compound & symmetry & system & method & formation energy of a close antisite pair [eV] \\
\hline
InCu3Y4 & Pmm2 & single Cu ↔ In site swap, charge: 0 & ML-r²SCAN & 0.3 \\